# A fitted model's guesses for known or invented materials (not calculations)

[ML-r²SCAN+rVV10] Ir (001) coating on MoB₂ (101̄4) (remark: this method failed a lab check): contact angle θ = 65 degrees
[ML-r²SCAN+rVV10] W (110) coating on CuAlO₂ (011̄2) (remark: this method failed a lab check): contact angle θ = 117 degrees